Properties predicted by machine learning for real and hypothetical materials (not simulated directly).

When V5CoSi6Ni4W7 (P4/nmm) is calculated with ML-r2SCAN, quasi-harmonic to first order, the mean linear thermal expansion coefficient at room temperature from r2SCAN is 6.6 ppm/K.

When Nb5Sn3 (I4/mcm) is calculated with ML-r2SCAN, quasi-harmonic to first order, the mean linear thermal expansion coefficient at room temperature from r2SCAN is 8.2 ppm/K.

We ran ML-r2SCAN+rVV10 on Cd3SnTe4 (P-43m) and found that its orientation-averaged linear expansion coefficient α(300 K) is 5.0 ppm/K.

We ran ML-r2SCAN, quasi-harmonic to first order on Bi4FeLu2 (Ccc2) and found that its mean linear thermal expansion coefficient at room temperature from r2SCAN is 15.8 ppm/K.

When Pd3Mn (Pm-3m) is calculated with ML-r²SCAN, the orientation-averaged linear expansion coefficient α(300 K) is 13.0 ppm/K.

When CrCo3CH3 (Pm-3m) is calculated with ML-r2SCAN, quasi-harmonic to first order, the mean linear thermal expansion coefficient at room temperature from r2SCAN is 9.8 ppm/K.

We ran ML-r2SCAN, quasi-harmonic to first order on Nb2Ca2O7 (P21) and found that its mean linear thermal expansion coefficient at room temperature from r2SCAN is 10.3 ppm/K.

We ran ML-r2SCAN, quasi-harmonic to first order on GaSi2 (P-3m1) and found that its mean linear thermal expansion coefficient at room temperature from r2SCAN is 8.3 ppm/K.